# Output of a DFT surrogate

ML-r2SCAN gives IrFe2Se4 (Fd-3m) a transverse sound velocity of 2.01 km/s. ML-r2SCAN predicts that copper cobalt sulfide (Fd3̄m) has a Poisson's coefficient ν of 0.326. ML-r2SCAN gives Au₃Co₂ (R3̄m) a perceptual lightness L* of 84.8. ML-r2SCAN shifted to the HSE06 gap predicts that In₄BeMnS₈ (P1̄) has a n∞ of 2.42. ML-r2SCAN gives Lu₃BIrW₄ (I4̄) a DOS(EF) of 0.67 per eV per atom. ML-r2SCAN shifted to the HSE06 gap predicts that GaLiK₂F₆ (Fm3̄m) has a n∞ of 1.440. ML-r2SCAN+rVV10 gives Re(0001) on Ga₂O₃(100) (β-gallia structure) (remark: this method failed a lab check) an angle of contact of 131 degrees. ML-r2SCAN predicts that Al₂ZnLa (Imm2) has a lowest plasmon energy of 13.1 eV. ML-r2SCAN predicts that Fe₄Y₂SiAs₃ (P4̄m2) has a free-carrier plasma energy without interband screening of 2.27 eV. ML-r2SCAN gives Li2Si2O5 (Cm) (at 300 K) a 50% thermal conductivity accumulation frequency of 75.4 cm⁻¹. ML-HSE06+D3 predicts that Cs4In2Se5 (P31m) has an estimated Eg (direct) of 2.76 eV. ML-r2SCAN predicts that Y₂CaF₂ (P4/mbm) has a cohesive energy (E_coh) of 4.83 eV/atom. ML-r2SCAN+rVV10 gives BaCdMnTe3 (Cmcm) (at 300 K) a lattice thermal conductivity at a grain size of 100 nm of 0.64 W/(m K). ML-r2SCAN predicts that a-Fe₆₇Ge₂₀Zr₁₃ (remark: a learned potential made the glass) has an average coordination number of 12.2. ML-r2SCAN predicts that Cs₁₀S (P4/mmm) has a DOS(EF) of 0.70 per eV per atom. ML-r2SCAN predicts that CuPtMg₄La₂ (Amm2) has an imaginary part of the interband dielectric function at 1.5 eV of 29.2.